Learned estimates of DFT results.

- AlSb0.25As0.75/Al0.3125In0.6875As (substrate: GaAs(001)): ML-HSE06+SOC (remark: this method failed a lab check) VBM of AlAs0.75Sb0.25 relative to In0.6875Al0.3125As -0.1 eV
- Rh2YAs2 (space group I4/mmm, tetragonal): ML-r²SCAN room-temperature resistivity 53 μΩ·cm